## B–Ba–O glass (26.5 at.% B, 16.9 at.% Ba and 56.6 at.% O)
ML-r2SCAN with HSE06's shift results
remark: a learned potential made the glass; this method failed a lab check
estimated band gap energy by the Tauc method: 6.03 eV

## Ir in Ni at 650 K
ML-r2SCAN results
free energy change per solute atom on segregation from the bulk to grain boundaries: -0.21 eV

## Y2BiScS6 [Ibca], at 300 K
ML-r2SCAN results
isotopically pure lattice thermal conductivity: 2.60 W/mK

## Ba3SiO5 [I4/mcm], N on O's site
ML-r2SCAN with HSE06 band edges results
remark: further charges may be stable
(1+/0) defect level above the top of the valence band: 0.57 eV

## BaZnHf₂O₆(211) surface [Fm-3m, No. 225]
ML-RPBE results
ΔE_OH* (RPBE): 0.63 eV

## CsDy₂Cu₃S₅ [Cmcm, No. 63]
ML-HSE06 results
remark: 4f levels left out
estimated bandgap: 2.39 eV

## Be₂Si₂SbP₃ [C2, No. 5]
ML-G0W0 with spin-orbit coupling results
estimated bandgap: 1.52 eV

## Co₂Zn₃In(110) surface [P4₃32, No. 212]
ML-r2SCAN results
γ_surf: 1.26 J/m^2

## Nb2CrTe6 [C2/m]
ML-r2SCAN+rVV10 results
plasma frequency ω_p: 1.99 eV

## Sc3Al on amorphous ZrO2
ML-r2SCAN results
remark: a learned potential made the glass; this method failed a lab check
effective work function: 3.61 eV

## Zn–Sn–Lu–O glass (25.1 at.% Zn, 12.7 at.% Sn, 4.7 at.% Lu and 57.5 at.% O)
ML-r2SCAN+rVV10 results
remark: a learned potential made the glass
mass per unit volume: 6.56 g/cm^3

## Sc4DyN5 [I4/m]
ML-r2SCAN results
K_0: 203 GPa

## a-HfO₂ covered by BiPt
ML-r2SCAN results
remark: a learned potential made the glass
work of adhesion W_ad for rigid separation: 0.23 J/m^2

## GaAs0.375Sb0.625/Cd0.1875Mg0.8125S on InP(001)
ML-HSE06 + spin-orbit coupling results
remark: this method failed a lab check
hole barrier from GaAs₀.₃₇₅Sb₀.₆₂₅ into Cd₀.₁₈₇₅Mg₀.₈₁₂₅S: 2.47 eV

## CaGeN₂(101) contacted by SiTe₂(01-11)
ML-r2SCAN+rVV10 with HSE06 band edges results
remark: this method failed a lab check
Schottky barrier to the conduction band: 2.78 eV

## a-ZrO₂ covered by crystalline CrNb, interfacial oxygen 7 nm⁻²
ML-r2SCAN results
remark: a learned potential made the glass; this method failed a lab check
effective work function: 4.02 eV

## 4H-SiC/a-Sc₀.₇Ti₀.₃O₁.₆₅ interface
ML-r2SCAN with hybrid band edges results
remark: a learned potential made the glass; this method failed a lab check
electron barrier height: 0.05 eV

## Hg4ZnTe5 [Cmc21], (110) surface
ML-r2SCAN+rVV10 results
γ_surf: 0.25 J/m^2

## amorphous Mg68Al32 oxynitride with 21% N
ML-r2SCAN results
remark: a learned potential made the glass
energy of formation (E_form): -2.42 eV/atom

## SrLaAlGeO₆ [P4/nmm, No. 129]
ML-HSE06 results
estimated bandgap: 5.13 eV

## MgAl2HfN4 [R-3m]
ML-GW (G₀W₀@r2SCAN) results
estimated bandgap: 3.19 eV

## AgCuRh₂O₄ [P-6m2, No. 187]
ML-r2SCAN results
K_0: 180 GPa

## SiC:H glass (80 at.% Si, 14 at.% C and 6 at.% H, ρ = 2.065 g/cm³)
ML-r2SCAN+rVV10 results
remark: a learned potential made the glass
formation energy relative to the pure elements: 0.33 eV/atom

## KNbRePbO₅(-112) surface [P-1, No. 2]
ML-r2SCAN results
γ_surf: 0.69 J/m^2